Estimates, from a fitted model

Columns: ML-estimated ΔH_f [eV/atom]; ML-estimated room-temperature thermal conductivity [W/(m K)]; ML-estimated Debye temperature [K]; ML-estimated volume per atom V₀ [Å³]; ML-estimated modulus of rigidity [gigapascals]
GaCu is -0.13, 69, 344, 14.09, 49.2
BaY2Se4 is -2.25, 1.5, 239, 28.4, 27.6
Ni3Ag3AsSe6 is -0.26, 0.51, 200, 19.45, 20.9
Li2ZnO2 is -1.98, 7.8, 585, 9.70, 55
Tl2SeI6 [Fm-3m] is -0.27, 0.43, 105, 38.0, 7.1
aluminium difluoride is -3.18, 4.7, 365, 13.49, 21.0
Tl2SnI6 is -0.55, 0.36, 103, 39.6, 7.3
YEr is -0.08, 11, 201, 31.6, 26.1
Si2P2O is -1.02, 11, 448, 18.23, 32.5
Gd2Si is -0.69, 3.7, 250, 26.2, 36.1
Zn2GaSiN [P2_1/m] is -0.23, 5.4, 379, 14.78, 53
GdCF7 is -3.10, 2.0, 276, 13.67, 16.2
La6C5 is -0.40, 2.6, 235, 22.4, 25.6
Ag3O0.9F0.1 is -0.15, 0.9, 208, 15.28, 28.4
Zr3Bi is -0.45, 6.5, 183, 23.2, 40.3
Na17In4 is -0.06, 26, 170, 33.6, 4.54